compound, symmetry, system, theory, ionization potential (IP) [eV]
Cr8O21, P1, "(1-32) surface, from the bulk band edges", ML-DFT-HSE06, 8.6